* V9CoPd3Pt (#51): ML-DFT (r2SCAN) lowest energy among non-FM spin configurations, referenced to FM -24 meV per magnetic atom